# Approximate values from a learned model for known or invented materials (not simulated directly)

MgGaO(BO3) (Pnma) / ML-DFT (r2SCAN) / phonon band centre 509 cm-1
tetragonal CsMn₄F₉ (I4₁/a) / ML-r²SCAN+U+rVV10 / phonon band centre 231 cm-1
cubic IrPt₃ (Pm3̄m) / ML-DFT (r2SCAN) / phonon band centre 120 cm-1
tetragonal Mg₃CaF₈ (I4/mmm) / ML-DFT (r2SCAN) / phonon band centre 304 cm-1
monoclinic Ba₂Ca₄Te₅S (P2/m) / ML-r²SCAN+rVV10 / phonon band centre 119 cm-1
BaCd2Si2O7 (Cmcm) / ML-DFT (r2SCAN) / phonon band centre 397 cm-1
triclinic Na₂NpGeO₆ (P1) / ML-DFT (r2SCAN) / phonon band centre 329 cm-1
Na2InH4 (Amm2) / ML-DFT (r2SCAN) / phonon band centre 574 cm-1